Estimated by a model fitted to DFT

[ML-HSE] elemental silicon (Si), Ti_{Si}–Zn_{Si} (remark: shallow levels aren't counted): E(-1/0) - E_VBM = 0.49 eV
[estimated HSE] zinc telluride (ZnTe), Hf_{Zn}–S_{Te} (remark: shallow levels aren't counted): E(0/+2) - E_VBM = 1.33 eV
[ML-estimated HSE] 4H-carborundum, Al_{C}–F_{i} (remark: shallow levels aren't counted): E(+1/+2) - E_VBM = 0.76 eV
[ML-HSE] α-quartz silicon(IV) oxide, Hf_{Si}–Na_{Si} (remark: shallow levels aren't counted): E(-1/0) - E_VBM = 1.79 eV
[ML-estimated HSE] zincblende zinc monosulfide (F-43m, No. 216), Cu_{i}–H_{i} (remark: shallow levels aren't counted): E(0/+2) - E_VBM = 1.5 eV
[estimated HSE] monoclinic hafnium(IV) oxide (P21/c, No. 14), defect pair of nitrogen substituting for oxygen and a vanadium interstitial defect (remark: shallow levels aren't counted): E(+6/+7) - E_VBM = 0.58 eV
[estimated HSE] sinoite (disilicon dinitride oxide), As_{Si}–N_{O} (remark: shallow levels aren't counted): E(0/+1) - E_VBM = 0.59 eV
[ML-predicted HSE] molybdenite (moly disulfide) (P63/mmc, No. 194), W_{Mo}–Zn_{Mo} (remark: shallow levels aren't counted): E(-2/-1) - E_VBM = 0.66 eV
[surrogate HSE] zincblende SiGe, As_{Ge}–H_{i}, alloy with ordered site occupancy (remark: shallow levels aren't counted): E(0/+2) - E_VBM = 0 eV
[surrogate HSE] hafnium zirconate (HfZrO4) (Pc, No. 7), Ca_{Hf}–Si_{Zr}, alloy with ordered site occupancy (remark: shallow levels aren't counted): E(-2/0) - E_VBM = 1.46 eV
[surrogate HSE] gallium monoarsenide (GaAs), Si_{Ga}–Te_{As} (remark: shallow levels aren't counted): E(0/+2) - E_VBM = 1.22 eV
[estimated HSE] tetragonal germanium(IV) oxide, P_{Ge}–Y_{Ge} (remark: shallow levels aren't counted): E(0/+1) - E_VBM = 0.44 eV
[ML-predicted HSE] rutile titanium(IV) oxide, Te_{O}–Ti_{i} (remark: shallow levels aren't counted): E(+6/+8) - E_VBM = 0.66 eV
[ML-predicted HSE] zinc monoxide (ZnO), Ga_{Zn}–Si_{O} (remark: shallow levels aren't counted): E(+1/+3) - E_VBM = 0.38 eV
[ML-HSE] magnesium monoxide (MgO), Al_{Mg}–Be_{i} (remark: shallow levels aren't counted): E(0/+1) - E_VBM = 6.53 eV
[ML-predicted HSE] indium monophosphide (InP), Be_{In}–K_{In} (remark: shallow levels aren't counted): E(-3/-2) - E_VBM = 1.04 eV
[estimated HSE] germanium (Ge), Be_{Ge}–V_{Ge} (remark: shallow levels aren't counted): E(-3/-2) - E_VBM = 0.63 eV
[estimated HSE] gallium mononitride (GaN), Li_{i}–N_{i} (remark: shallow levels aren't counted): E(0/+1) - E_VBM = 1.72 eV
[ML-HSE] α-tin(II) oxide (P4/nmm, No. 129), B_{Sn}–Cl_{O} (remark: shallow levels aren't counted): E(0/+1) - E_VBM = 0.09 eV
[surrogate HSE] alpha-aluminum(III) oxide, Re_{Al}–Ni_{i} (remark: shallow levels aren't counted): E(+5/+6) - E_VBM = 0.14 eV
[ML-predicted HSE] monoclinic zirconium(IV) oxide (P21/c, No. 14), C_{Zr}–W_{Zr} (remark: shallow levels aren't counted): E(+3/+4) - E_VBM = 0.11 eV
[ML-predicted HSE] aluminium nitride (AlN), Sc_{Al}–Sn_{Al} (remark: shallow levels aren't counted): E(-1/+1) - E_VBM = 4.36 eV
[ML-estimated HSE] rutile SnO2 (P42/mnm), Li on Sn's site next to interstitial H (remark: shallow levels aren't counted): E(-1/0) - E_VBM = 0.97 eV
[estimated HSE] indium gallium zinc oxide (InGaZnO4) (P2/m, No. 10), P_{O}–O_{i}, alloy with ordered site occupancy (remark: shallow levels aren't counted): E(-1/+1) - E_VBM = 2.66 eV
[surrogate HSE] hexagonal lanthanum sesquioxide, V_{La}–Fe_{i} (remark: shallow levels aren't counted): E(-2/-1) - E_VBM = 3.38 eV
[ML-estimated HSE] BN (F-43m), C on N's site next to Cd on B's site (remark: shallow levels aren't counted): E(-2/-1) - E_VBM = 3.16 eV
[ML-estimated HSE] aluminium arsenide (AlAs), Mo_{Al}–Si_{As} (remark: shallow levels aren't counted): E(-1/0) - E_VBM = 1.67 eV
[estimated HSE] bixbyite scandium sesquioxide, C_{O}–Ni_{Sc} (remark: shallow levels aren't counted): E(-3/-1) - E_VBM = 4 eV
[ML-estimated HSE] cuprite red copper oxide, As_{Cu}–Be_{i} (remark: shallow levels aren't counted): E(+1/+2) - E_VBM = 0.81 eV
[ML-estimated HSE] 2H-tungsten(IV) sulfide, B_{W}–N_{S} (remark: shallow levels aren't counted): E(-2/-1) - E_VBM = 0.73 eV
[surrogate HSE] carbon (C) (Fd-3m, No. 227), Bi_{C}–Mn_{i} (remark: shallow levels aren't counted): E(+1/+2) - E_VBM = 1.52 eV
[estimated HSE] 2H-WSe2 (P63/mmc), Te on Se's site next to a vacancy of Se (remark: shallow levels aren't counted): E(-1/0) - E_VBM = 1.08 eV